Values estimated by a neural network for real and hypothetical materials (not first-principles results)

Crystal & Space group & Theory & Formation energy [eV/atom] \\
\hline
InBN$_2$ & P-4m2, no. 115 & ML-HSE06 hybrid DFT & -0.21 \\